C2LiO2 (C2/m), substitutional N impurity at the O site (N(O)) / ML-r2SCAN with HSE06 band edges (remark: further charges may be stable) / acceptor ionization energy (-1/0) 2.60 eV
Mg2NiPt5Ga2 (P4/mbm), Ga migration by the vacancy mechanism, path: the easiest / ML-r2SCAN on a learned potential's paths / migration energy 1.21 eV
amorphous Sb20As80 / ML-r2SCAN+rVV10 (remark: a learned potential made the glass) / elastic modulus 30.3 GPa
Ga4GeS7 (Pc), (010) face / ML-r2SCAN+rVV10 / surface energy per unit area 0.52 J m-2
CuScSe3Sr (P21/m), substitutional Ir impurity at the Sc site (Ir(Sc)), in the growth that favours it most / ML-r2SCAN with HSE06 band edges (remark: further charges may be stable) / energy of defect formation with the Fermi level at the gap centre 0.98 eV
Al2C8MnZr9 (Cmmm) / ML-r²SCAN / G-modulus 128 GPa
amorphous ZrO2–MoRe interface / ML-r²SCAN (remark: a learned potential made the glass; this method failed a lab check) / EWF 4.08 eV
IrSn2/InGaP2 (110) / ML-r²SCAN / areal energy density of the interface 0.85 J m-2